Rough figures, taken from calculations and perturbed at random

4H-SiC [P63mc, hexagonal], O_C-Sc_Si pair / approximate HSE06 / pairing energy (O_C[+2] + Sc_Si[−1] -> (O_C-Sc_Si)[+1], positive if bound) 2.21 eV
hexagonal GaN, Ge_Ga-F_i pair / approximate HSE06 (remark: F_i can rearrange into a lower defect) / pairing energy (EF at the VBM, positive if bound) -1.14 eV
wurtzite ZnO, F_O-Si_Zn pair / approximate HSE06 / pairing energy (F_O[+1] + Si_Zn[+2] -> (F_O-Si_Zn)[+3], positive if bound) -1.61 eV
bixbyite In2O3, F_O-Ga_In pair / approximate HSE06 / pairing energy (F_O[+1] + Ga_In[0] -> (F_O-Ga_In)[+1], positive if bound) -0.22 eV